Learned estimates of DFT results for real and hypothetical materials

| crystal | symmetry | functional | remark | result |
|---|---|---|---|---|
| tetragonal SrRhAl₆ | P4/mmm | ML-r²SCAN | - | elastic stiffness constant C12 38 GPa |
| AlGa4CoNi11Ge | P2/m | ML-r²SCAN | - | transport spin polarization 35 % |
| trigonal Ca(BrO₃)₂ | P-3 | ML-r2SCAN+SOC | - | spin-splitting coefficient α_CB 0.000 eV Å |
| LT-zirconium molybdate | - | ML-r²SCAN | - | phonon contribution to the Helmholtz free energy (T = 298 K) 35 meV per atom |
| NbPd6Ga | P4/mmm | ML-r²SCAN | - | absorption cross section per unit volume of a small sphere in water from 700 to 1350 nm 2.3 μm²/μm³ |
| monoclinic Rb₃Mg₂NpS₆ | C2/m | ML-r2SCAN+rVV10 | - | spacing of the two lowest conduction bands in the spin channel of the CBM 0.0 eV |
| monoclinic Ni₅Ge₃(100)/palmierite-type barium orthovanadate (0001) interface | - | ML-r2SCAN+rVV10 with HSE06 band edges | this method failed a lab check | p-type Schottky barrier height 3.8 eV |
| orthorhombic CsNaLiAlO₃ | Ama2 | ML-r²SCAN | - | predicted band-gap deformation potential dE_g/d ln V -6.3 eV |
| monoclinic Ca₂GaGeN | P2₁/m | ML-r2SCAN+rVV10 | - | elastic stiffness constant C12 36 GPa |
| trigonal Cu₉Mg₈Fe₃Sb₄O₂₇ | P321 | ML-r2SCAN+U | - | mass density 5.1 g/cm^3 |
| ScHfNbO6 | P-31c | ML-r2SCAN+SOC | - | r2SCAN+SOC band gap 3.7 eV |
| orthorhombic Ba₂Nb₂O₇ | Imma | ML-HSE | - | α_el 21 Å³ per formula unit |
| Nb6Ni6Zn | R-3m | ML-r²SCAN | - | spin polarization ratio at the Fermi energy (absolute value) 4 % |
| monoclinic AuPaBr₆ | C2/m | ML-r2SCAN+rVV10 | - | E_coh 3.6 eV/atom |
| Sn(100) on Sr2TiO4(001) (K2NiF4 structure) | - | ML-r2SCAN+rVV10 | this method failed a lab check | contact angle (CA) 76 degrees |
| Si2ON2 | Aea2 | ML-r²SCAN | - | elastic stiffness constant C44 96 GPa |
| tetragonal Ba₃Pd₇Ga₂ | I4mm | ML-r²SCAN | - | intensity reflection coefficient at 450 nm 47 % |
| ThCoSi | Pnma | ML-r²SCAN | - | imaginary part of the interband dielectric function at 3 eV 17 |
| tetragonal Ba₃ScPd₄ | P4/mmm | ML-r²SCAN | - | imaginary part of the interband dielectric function at 1 eV 25 |
| monoclinic KLiMnO₂ | C2/m | ML-r2SCAN+U and HSE06 | - | maximum IR mode intensity 496 km/mol |
| orthorhombic Sr₂AuTe₃ | Immm | ML-r²SCAN | - | P-wave velocity V_P 3.2 km s⁻¹ |
| Zr6Al6V3B14 | Pmmn | ML-r²SCAN | - | imaginary relative permittivity (2nk) at 633 nm 21 |
| trigonal TcFe₅ | P-3m1 | ML-r²SCAN | - | mass density 8.6 g/cm^3 |
| orthorhombic YC₃N₅ | Pbca | ML-DD-r2SCANH with spin-orbit coupling | - | E_g^dir − E_g (DD-r2SCANH) 0.06 eV |